1. CaCdO2 (Pnma, orthorhombic): ML-G0W0@HSE06 with spin-orbit coupling estimated bandgap energy 3.20 eV
2. Sr21Al30Zn5CuRh6 (Fmm2): ML-r2SCAN meta-GGA bulk modulus K 48.8 GPa
3. interface of β-(Al0.375Ga0.625)2O3 with β-LuInO3, pseudomorphic on β-Al0.5Ga1.5O3(010): an ML model of a dielectric-dependent hybrid + spin-orbit coupling (remark: this method failed a lab check) CBM of β-LuInO3 relative to β-Al0.75Ga1.25O3 -0.79 eV
4. a-SiTaLaOx (Si:Ta:La = 72:16:12): an ML model of a learned potential density ρ 3.48 g/cm³
5. (130) Ba5Nb2O10 surface (Cmc21, orthorhombic): ML-r2SCAN meta-GGA γ_surf 0.69 J/m2
6. Ir(111) coating on C-terminated MoC(0001): ML-r²SCAN+rVV10 (remark: this method failed a lab check) separation work 5.78 J/m2
7. Cs3Li3Nb2V4Bi4O24 (P-1, triclinic): ML-r2SCAN meta-GGA G-modulus 21.6 GPa
8. a-As–Sb–Te (52 at.% As, 38 at.% Sb and 10 at.% Te): ML-r²SCAN+rVV10 (remark: a learned potential made the glass) density ρ 5.66 g/cm³
9. BGaN2 (I-42d, tetragonal): ML-r2SCAN meta-GGA G-modulus 187 GPa
10. a-Ti–Te–Se (14 at.% Ti, 59 at.% Te and 27 at.% Se): ML-r²SCAN+rVV10 (remark: a learned potential made the glass) Young's modulus (Y) 21.6 GPa
11. amorphous B68Fe25Si7 oxide: ML-r²SCAN+rVV10 (remark: a learned potential made the glass) density ρ 2.58 g/cm³
12. RbCu2VS4 (Ama2, orthorhombic), P replacing S (P_{S}), in the growth environment that most promotes this defect: ML-r²SCAN with HSE06 band edges (remark: further charges may be stable) E_form (E_F at midgap) 1.32 eV